formula	symmetry	system	method	remark	result
Ti3NiO	Cmcm	neutral Va(O) defect, oxygen chemical potential at its upper limit	ML-r2SCAN	-	defect formation energy 6.10 eV
Fr3RbPt2BiSb3	Pm	-	ML-r²SCAN+rVV10	-	bulk modulus K 17.6 GPa
Zr3Mg deposited on amorphous HfO2	-	-	ML-r2SCAN	a learned potential made the glass	work per unit area to separate the interface without relaxation 2.73 J/m^2
Be2CdGeSe2O2	C2	-	ML-DD-r²SCANH with spin-orbit coupling	-	predicted band gap 2.08 eV